## Fe2TiO4(310) (C2/m)
ML-r2SCAN meta-GGA results
valence band maximum below the vacuum level: 3.88 eV

## BaNd2S4(001) (Pnma)
ML-r2SCAN meta-GGA results
remark: 4f levels left out
valence band maximum below the vacuum level: 5.88 eV

## CuSbTe2(101) (Pnma)
ML-r2SCAN+rVV10 results
valence band maximum below the vacuum level: 4.60 eV

## AlIn2GaNi6O12(11-20) (R3m)
ML-r2SCAN meta-GGA results
valence band maximum below the vacuum level: 5.10 eV

## CdBeO2(110) (I-42d)
ML-r2SCAN meta-GGA results
valence band maximum below the vacuum level: 6.19 eV

## BaSb2O4(001) (C2/m)
ML-r2SCAN meta-GGA results
valence band maximum below the vacuum level: 5.24 eV

## Lu2VO5 (P212121), (010) surface
ML-r2SCAN+U results
valence band maximum below the vacuum level: 4.49 eV

## Lu2MgPtO6(10-2) (P21/c)
ML-r2SCAN meta-GGA results
valence band maximum below the vacuum level: 4.78 eV

## Mn3TeS2(310) (P4/mbm)
ML-r2SCAN meta-GGA results
valence band maximum below the vacuum level: 5.18 eV

## AgAlTeSe (I212121), (011) surface
ML-r2SCAN+rVV10 results
valence band maximum below the vacuum level: 5.59 eV

## CaPu3O7 (R-3), (0001) surface
ML-r2SCAN+rVV10 results
valence band maximum below the vacuum level: 4.22 eV

## Na2In2GeS6 (Cc), (110) surface
ML-r2SCAN meta-GGA results
valence band maximum below the vacuum level: 5.80 eV

## Ca8MnPd3F24 (R-3), (0001) surface
ML-r2SCAN meta-GGA results
valence band maximum below the vacuum level: 5.86 eV

## C9H14N4O(001) (P-1)
ML-r2SCAN meta-GGA results
valence band maximum below the vacuum level: 5.15 eV

## KNbSiO5 (C2/c), (100) surface
ML-r2SCAN meta-GGA results
valence band maximum below the vacuum level: 5.94 eV

## AlB3S4 (P21/m), (10-2) surface
ML-r2SCAN+rVV10 results
valence band maximum below the vacuum level: 5.66 eV

## pseudobrookite Ga2TiO5(131)
ML-r2SCAN+rVV10 results
valence band maximum below the vacuum level: 7.17 eV

## Cr9Cd3HgS17(211) (Fm-3m)
ML-r2SCAN meta-GGA results
valence band maximum below the vacuum level: 5.18 eV

## LiNi2ScTe2(110) (P-4m2)
ML-r2SCAN+rVV10 results
valence band maximum below the vacuum level: 3.72 eV

## CdGaAlGeAs4 (P-421m), (102) surface
ML-r2SCAN meta-GGA results
valence band maximum below the vacuum level: 5.22 eV

## Tl4SrTe3(110) (I4/mcm)
ML-r2SCAN meta-GGA results
valence band maximum below the vacuum level: 4.29 eV

## BaSnBr4(11-1) (P2/c)
ML-r2SCAN meta-GGA results
valence band maximum below the vacuum level: 6.32 eV

## LaHf3N5(110) (C2/m)
ML-r2SCAN meta-GGA results
valence band maximum below the vacuum level: 4.04 eV

## Ni6Cu2O9(110) (C2/m)
ML-r2SCAN meta-GGA results
valence band maximum below the vacuum level: 5.29 eV